Rough figures, taken from calculations and perturbed at random

α-quartz SiO2, nearest-neighbor pair of F on the O site and C at a Si site
functional: approximate HSE06
energy of the 0/-1 transition below the conduction band bottom: 1.19 eV

β-Ga2O3, Hf substituting for Ga beside C on the O site
functional: approximate HSE06
remark: C_O–Hf_Ga(+5) may not be converged; the host may rearrange around C_O–Hf_Ga(+3); the host may rearrange around C_O–Hf_Ga(+5)
transition level below conduction band (+5/+3): 2.03 eV

HfO2 [Pca21], first-neighbour pair formed by Ti substituting for Hf and an interstitial H atom
functional: approximate HSE06
energy of the 0/-2 transition below the conduction band bottom: 1.87 eV

alpha-Al2O3, C_Al substitutional defect next to C occupying one Al site
functional: approximate HSE06
energy of the +4/+3 transition below the conduction band bottom: 8.06 eV

wurtzite GaN, complex of a C_Ga substitution and sulfur at a nitrogen site
functional: approximate HSE06
remark: the host may rearrange around C_Ga–S_N(0)
transition level below conduction band (+1/0): -0.5 eV

rutile GeO2, substitutional N on the O site with an interstitial H atom as its nearest neighbour
functional: approximate HSE06
remark: N_O–H_i(+4) may not be converged
ε(+4/+1) measured down from the conduction band edge: 3.5 eV